ML estimates for possibly hypothetical materials (not first-principles results)

Calculations on Sr3Ca3Hf2Pd6Au12 in Amm2 with ML-DFT (r2SCAN) yield an elastic constant (C12) of 76 GPa.